A fitted model's guesses for materials that may not exist (not calculations):

We ran ML-r2SCAN on Ga₆Al₈Y₃SmGe₂ in Cm, monoclinic and found that its small-sphere absorption in water over the 700–1350 nm range is 2.8 μm²/μm³.